titanium tantalum carbide (Ti3TaC4) (space group Pm-3m, No. 221) by ML-DFT (r2SCAN) -> mean linear thermal expansion at 300 K 5.8 ppm/K